Learned estimates of DFT results (not calculations).

Ga1 Sb15 Si4 Ta3 (space group No. 164) by ML-r2SCAN -> best-axis ρλ 42.7 ×10⁻¹⁶ Ω m²
Al6 Mn1 Ni6 (space group No. 71) by ML-r2SCAN -> best-axis ρλ 11.4 ×10⁻¹⁶ Ω m²
Ce1 Ga4 Ir3 La3 Mg7 (space group No. 1) by ML-r2SCAN -> best-axis ρλ 24.0 ×10⁻¹⁶ Ω m²
Sc1 Sn7 Y3 (space group No. 38) by ML-r2SCAN -> best-axis ρλ 17.8 ×10⁻¹⁶ Ω m²
Ca3 Ga10 Ge10 Sr2 (space group No. 107) by ML-r2SCAN -> best-axis ρλ 21.7 ×10⁻¹⁶ Ω m²
Al1 B2 Co1 W1 Zr1 (space group No. 189) by ML-r2SCAN -> best-axis ρλ 16.2 ×10⁻¹⁶ Ω m²
Si9 Te4 Tm7 (space group No. 42) by ML-r2SCAN -> best-axis ρλ 25.3 ×10⁻¹⁶ Ω m²
Pt2 Rh5 Ti4 (space group No. 10) by ML-r2SCAN -> best-axis ρλ 13.2 ×10⁻¹⁶ Ω m²
Fe1 Mg8 Mo8 Ni3 (space group No. 11) by ML-r2SCAN -> best-axis ρλ 15.5 ×10⁻¹⁶ Ω m²
Ga1 Ru6 Ta5 (space group No. 44) by ML-r2SCAN -> best-axis ρλ 9.5 ×10⁻¹⁶ Ω m²
In2 Ni1 Te7 Zr1 (space group No. 74) by ML-r2SCAN -> best-axis ρλ 54.1 ×10⁻¹⁶ Ω m²
Ag1 Mg2 Pd4 Y1 (space group No. 166) by ML-r2SCAN -> best-axis ρλ 11.1 ×10⁻¹⁶ Ω m²
Ca3 Ge3 Ni1 (space group No. 12) by ML-r2SCAN -> best-axis ρλ 15.9 ×10⁻¹⁶ Ω m²
Sr12CuSb4Pt (space group P1) by ML-r2SCAN+rVV10 -> best-axis ρλ 106 ×10⁻¹⁶ Ω m²
Fe3 Ni1 P2 (space group No. 26) by ML-r2SCAN -> best-axis ρλ 32.1 ×10⁻¹⁶ Ω m²
Fe1 P1 S2 Sc4 Se4 (space group No. 157) by ML-r2SCAN -> best-axis ρλ 144 ×10⁻¹⁶ Ω m²